- film of ZrOs2 on BAs(001): ML-r2SCAN with HSE06 band edges (remark: this method failed a lab check) electron barrier 1.05 eV
- NiCo (Pmma): ML-r²SCAN predicted band gap 0.00 eV
- non-crystalline Pb0.66Te0.24Zn0.1O1.24: ML-r2SCAN+rVV10 (remark: a learned potential made the glass) Young's modulus 30.7 GPa
- TaSr2N3 (C2/m), tantalum self-interstitial: ML-r2SCAN with HSE06 band edges (remark: further charges may be stable) transition level above valence band (+1/0) 1.92 eV
- interface of InP with AlAs0.3125Sb0.6875 on InP(001): ML-HSE06 + spin-orbit coupling (remark: this method failed a lab check) hole barrier from the first layer into the second -0.66 eV
- RhPd4Ag4Co7 (Cm): ML-r²SCAN energy of formation 0.08 eV/atom
- 1:2 ordered perovskite Nb2MgBa3O9, lanthanum-on-barium substitution: ML-r2SCAN with HSE06 band edges (remark: further charges may be stable) transition level above valence band (+1/0) 3.97 eV
- MoS2 (P63/mmc), chlorine-on-sulfur substitution, in the growth limit that most favours this defect: ML-r2SCAN+rVV10 with HSE06 band edges (remark: further charges may be stable) formation energy with Fermi level in mid gap 0.99 eV